Estimated by a model fitted to DFT

Q: What does estimated r²SCAN+rVV10 give for Ta(110) on B-ended Mo2B(001) (CuAl2 structure) (remark: this method has passed no lab check, and failed one on pairs that react)?
A: The ideal work of separation is 5.58 J m-2.

Task: estimate the estimated r²SCAN+rVV10 result for R-3m CuAlO2(01-12) on Fddd Ag2SeO4(011).
Answer: ideal work of separation 1.1 J m-2

Q: What does estimated r²SCAN+rVV10 give for orthorhombic CaBr2 (110) on top of c-BN (110)?
A: The ideal work of separation is 0.25 J m-2.

Q: What does estimated r²SCAN+rVV10 give for R-3m Th3N4(0001) on R-3m RbTmO2(0001)?
A: The ideal work of separation is 0.27 J m-2.

Q: What does estimated r²SCAN+rVV10 give for P4/nmm LaOF(101) on Fdd2 Ag2O3(110)?
A: The ideal work of separation is 1.67 J m-2.

Task: estimate the estimated r²SCAN+rVV10 result for orthorhombic Cu3Sn (100) on top of D03 LaMg3 (111).
Answer: ideal work of separation 2.27 J m-2

Task: estimate the estimated r²SCAN+rVV10 result for rhombohedral NaRhO2 (10-14) on top of tetragonal KInTe2 (211).
Answer: ideal work of separation 0.87 J m-2

Q: What does estimated r²SCAN+rVV10 give for rhombohedral Bi (0001) on top of orthorhombic ThSe2 (001) (remark: this method failed a lab check: work of separation)?
A: The ideal work of separation is 0.63 J m-2.

Task: estimate the estimated r²SCAN+rVV10 result for orthorhombic Ag3AsS4 (010) on top of orthorhombic Cu2CdGeS4 (010).
Answer: ideal work of separation 0.72 J m-2

Q: What does estimated r²SCAN+rVV10 give for P42/mnm SnO2(110) on Fm-3m KH(110)?
A: The ideal work of separation is 1.55 J m-2.

Q: What does estimated r²SCAN+rVV10 give for hexagonal Nb2AlC (10-10) on top of bcc W (110)?
A: The ideal work of separation is 3.24 J m-2.

Q: What does estimated r²SCAN+rVV10 give for tetragonal Cu2ZnGeS4 (110) on top of trigonal Hf2N2S (01-11)?
A: The ideal work of separation is 0.63 J m-2.

Q: What does estimated r²SCAN+rVV10 give for Re (0001) on a ZrO2 (210) (polar orthorhombic hafnia structure) substrate (remark: this method failed a lab check: a work of adhesion's change between two substrates)?
A: The ideal work of separation is 1.78 J m-2.

Q: What does estimated r²SCAN+rVV10 give for fcc Pd (111) on top of monoclinic Nb6C5 (021)?
A: The ideal work of separation is 3.66 J m-2.

Q: What does estimated r²SCAN+rVV10 give for Ni (111) on a N-terminated Ti3AlN (111) (antiperovskite structure) substrate (remark: this method has passed no lab check, and failed one on pairs that react)?
A: The ideal work of separation is 3.83 J m-2.

Task: estimate the estimated r²SCAN+rVV10 result for I4/mcm CuAl2(101) on Pm-3m TbMg(100).
Answer: ideal work of separation 2.67 J m-2